# Approximate values from a learned model for known or invented materials

ML-HSE06 gives Li_Cd in Cd₂SnSiP₄ (#82) (remark: further charges may be stable) an acceptor level (0/-1) above Ev of 0.03 eV. ML-r2SCAN with HSE06 band edges predicts that LaNi₃ on top of Ge(100) (remark: this method failed a lab check) has an n-type SBH of 0.31 eV.